Machine-learning estimates, not calculations

surrogate DFT-HSE06 gives sulfur substituting for arsenic complexed with boron substituting for gallium in GaAs a binding energy (positive if they attract) (between neutral defects) of -0.27 eV. estimated DFT-HSE06 predicts that nitrogen substituting for oxygen complexed with arsenic substituting for zirconium in ordered Hf<sub>0.5</sub>Zr<sub>0.5</sub>O<sub>2</sub> [Pc, monoclinic] (alloy with ordered site occupancy) (remark: shallow levels aren't counted) has a transition level above valence band (+6/+4) of 0.95 eV. ML-estimated DFT-HSE06 gives interstitial nitrogen complexed with tellurium substituting for carbon in 3C-SiC [F-43m, cubic] a binding energy (positive if they attract) (Te_C(+2) + N_i(+1) → Te_C–N_i(+3)) of -1.33 eV. ML-predicted DFT-HSE06 predicts that interstitial nitrogen complexed with yttrium substituting for hafnium in monoclinic HfO<sub>2</sub> [P2<sub>1</sub>/c, monoclinic] (remark: shallow levels aren't counted) has a transition level above valence band (-1/-2) of 2.86 eV. ML-estimated DFT-HSE06 predicts that interstitial lithium complexed with fluorine substituting for oxygen in alpha-quartz SiO<sub>2</sub> has a binding energy (positive if they attract) (F_O(+1) + Li_i(+1) → F_O–Li_i(+2)) of -1.11 eV. ML-estimated DFT-HSE06 gives interstitial chromium complexed with carbon at a substitutional site in Ge (remark: shallow levels aren't counted) a transition level above valence band (+1/0) of 0.49 eV. ML-estimated DFT-HSE06 gives tungsten substituting for zinc complexed with phosphorus substituting for oxygen in InGaZnO<sub>4</sub> [P2/m, monoclinic] (alloy with ordered site occupancy) (remark: shallow levels aren't counted) a transition level above valence band (+2/+1) of 2.61 eV. ML-predicted DFT-HSE06 gives P on N's site next to Ta on Al's site in wurtzite AlN [P63mc] (remark: shallow levels aren't counted) a transition level above valence band (-1/-2) of 5.45 eV.